* BaC6 (#194), (10-11) face: an ML model of the study of adsorption in HSE06 (starting from r2SCAN's structures) DFT-HSE06 adsorption energy of atomic fluorine -1.66 eV
* Ti4Al3Zn6Co12Au (P-3m1), (0001) surface: ML-BEEF-vdW, on RPBE's structures N adsorption energy (BEEF-vdW) 0.10 eV
* In5Mg7 (#8), (31-3) face: an ML model of the study of adsorption in HSE06 (starting from r2SCAN's structures) DFT-HSE06 adsorption energy of atomic hydrogen -0.07 eV
* InGaP2 (#115), (112) face: an ML model of the study of adsorption in HSE06 (starting from r2SCAN's structures) DFT-HSE06 adsorption energy of atomic oxygen 0.80 eV
* VMnAs2 (P21/m), (001) surface: an ML model of the study of adsorption in HSE06 (starting from r2SCAN+rVV10's structures) DFT-HSE06 adsorption energy of atomic sulfur -1.30 eV
* In4Ga (#2), (001) face: ML-RPBE adsorption energy of OH calculated with the RPBE functional 0.33 eV
* Co9Ni2Si26 (P-3m1), (0001) surface: ML-RPBE DFT-RPBE adsorption energy E_ads of H -0.26 eV
* La4Zn9Ge4RuRh12 (#139), (114) face: ML-RPBE DFT-RPBE adsorption energy E_ads of N -0.34 eV
* Pd5AgBe4 (#123), (001) face: ML-RPBE DFT-RPBE adsorption energy E_ads of O 1.40 eV
* BaIr2 (#227), (111) face: ML-RPBE adsorption energy of COOH calculated with the RPBE functional -2.06 eV
* ZrFe4Ge2 (#58), (110) face: ML-r2SCAN meta-GGA N adsorption energy (r2SCAN) -1.51 eV
* Y2SnS4 (#12), (112) face: an ML model of the study of adsorption in HSE06+D4 (starting from r2SCAN+rVV10's structures) energy of adsorption of oxygen from D4-corrected HSE06 0.87 eV